# Output of a DFT surrogate for materials that may not exist (not simulated directly)

Task: estimate the ML-r2SCAN+rVV10 with HSE06 band edges result for substitutional C on the O site in O<sub>8</sub>P<sub>2</sub>W (C2/m, No. 12) (remark: further charges may be stable).
Answer: (0/−) acceptor level above the valence band 2.8 eV